# Neural-network predictions for known or invented materials

At the ML model of the study of adsorption in HSE06+D4 (starting from r²SCAN+rVV10's structures) level, cubic Cu6ReO8 (111) (space group Pm-3, cubic) shows a ΔE_ads of H (HSE06-D4) of -1.25 eV. At the ML-r2SCAN meta-GGA level, tetragonal Ca6Ge13Bi (001) (space group I4/mcm, tetragonal) shows an adsorption energy E_ads of O at the r2SCAN level of -0.75 eV.